Every entry in this file is a machine-learned estimate of what the listed functional would return, not a calculated or measured result. Some random noise has been added.

Going by ML-estimated HSE, the E$_{b}$ (positive if bound) for neutral pair from neutral constituents for a Cr–Ag defect pair (Cr$_{\mathrm{Ga}}$–Ag$_{\mathrm{i}}$) in CuAu-I ordered InGaAs$_{2}$ (alloy in an ordered configuration) should be about 0.6 eV.
Our ML-estimated HSE estimate of the binding energy of the complex (> 0 is attractive) for neutral defects for H on O's site next to interstitial Ta in rutile SnO2 (P42/mnm) is 1.0 eV.
The entry for an overlayer of chromium (110) on C-terminated tungsten carbide (0001) (tungsten carbide type) with 7.5 atoms/nm² of N at the buried interface (remark: not checked against measurements) records the ML-estimated r²SCAN relaxed work of separation (impurity left on the energetically preferred surface) as 5.0 J m⁻².
For the Ni interstitial attached to the dopant-decorated vacancy C3V in diamond-cubic germanium, the ML-estimated HSE interstitial binding energy (relative to the existing neutral cluster and a distant neutral interstitial, positive if bound) is about 2.5 eV.
Based on ML-estimated r2SCAN+rVV10, the relaxed adhesion energy (work per area to split the interface, minimized over which surface keeps the impurity) for gold (111) in contact with titanium nitride (110) (rock salt type) across an interface containing 6.6e14 atoms/cm² of Cl (remark: this method has passed no lab check, and failed one on pairs that react) is estimated at 0.2 J m⁻².
We report the ML-estimated HSE sequential binding energy (energy with which the preformed neutral cluster holds one further neutral interstitial) for an extra O atom between lattice sites trapped by a dopant-vacancy complex of composition BV in diamond-cubic Ge as about 2.34 eV.
[ML-estimated HSE] The E$_{bind}$ (neutral pair from neutral constituents, isolated defects minus complex) for the tantalum–sulfur complex (TaSi–SGe) in zinc-blende Si$_{0.5}$Ge$_{0.5}$ (long-range-ordered alloy) is 1.4 eV.
The segregation energy (dopant energy at the best interface site minus that inside the semiconductor) that ML-estimated r²SCAN assigns to the trinickel boride (relaxed from COD 8102955)/silicon (110) heterointerface hosting an interstitial Na atom (remark: an idealized interface) is -2.00 eV.
The predicted work of separation (relaxed separated slabs minus the joined interface, per unit area, with the impurity on its preferred side) for a film of gold (111) on niobium carbide (110) (rock salt type) with F at an areal density of 7.1 nm^-2 at the interface (remark: this method has passed no lab check, and failed one on pairs that react), using ML-estimated r2SCAN+rVV10, is 0.5 J m⁻².
